# Predictions of a model fitted to DFT for materials that may not exist (not simulated directly)

ML-r2SCAN+rVV10 gives amorphous Zr0.57Al0.2Bi0.18In0.05Ox (remark: a learned potential made the glass) a volumetric mass density of 5.87 g/cc.

ML-r2SCAN+rVV10 predicts that amorphous Ge30Se44Te26 (remark: a learned potential made the glass) has a volumetric mass density of 4.64 g/cc.

ML-r2SCAN+rVV10 gives amorphous Al0.65Te0.35Ox (remark: a learned potential made the glass) a volumetric mass density of 4.26 g/cc.

ML-r²SCAN gives amorphous Fe–Zr–N (20 at.% Fe, 6 at.% Zr and 74 at.% N) (remark: a learned potential made the glass) a volumetric mass density of 4.65 g/cc.

ML-r2SCAN+rVV10 predicts that amorphous Al0.34Zn0.3Hf0.2Ti0.16Ox (remark: a learned potential made the glass) has a volumetric mass density of 5.55 g/cc.

ML-r2SCAN+rVV10 gives amorphous Ge32As10Te58 (remark: a learned potential made the glass) a volumetric mass density of 5.35 g/cc.

ML-r²SCAN gives amorphous Fe–Ta–W (84 at.% Fe, 9 at.% Ta and 7 at.% W) (remark: a learned potential made the glass) a volumetric mass density of 9.92 g/cc.

ML-r2SCAN+rVV10 predicts that amorphous boron yttrium aluminum oxide (Y/(B+Y+Al) = 0.27, Al/(B+Y+Al) = 0.09) (remark: a learned potential made the glass) has a volumetric mass density of 3.29 g/cc.

ML-r2SCAN+rVV10 gives amorphous Mg0.68Hf0.32Ox (remark: a learned potential made the glass) a volumetric mass density of 5.74 g/cc.

ML-r2SCAN+rVV10 gives amorphous Ag–Nb–In–S (63 at.% Ag, 13 at.% Nb, 2 at.% In and 22 at.% S) (remark: a learned potential made the glass) a volumetric mass density of 8.16 g/cc.

ML-r2SCAN+rVV10 predicts that amorphous Zn0.42La0.34B0.24Ox (remark: a learned potential made the glass) has a volumetric mass density of 5.38 g/cc.

ML-r2SCAN+rVV10 gives amorphous Fe60La40 oxide (remark: a learned potential made the glass) a volumetric mass density of 5.79 g/cc.

ML-r2SCAN+rVV10 gives amorphous Si0.57P0.17Ca0.15Y0.11Ox (remark: a learned potential made the glass) a volumetric mass density of 2.78 g/cc.

ML-r2SCAN+rVV10 gives amorphous Hf0.56Li0.44Ox (remark: a learned potential made the glass) a volumetric mass density of 7.42 g/cc.

ML-r2SCAN+rVV10 gives amorphous Sb–S (45 at.% Sb and 55 at.% S) (remark: a learned potential made the glass) a volumetric mass density of 4.23 g/cc.

ML-r2SCAN+rVV10 predicts that amorphous B0.5Al0.3Si0.2Ox (remark: a learned potential made the glass) has a volumetric mass density of 2.19 g/cc.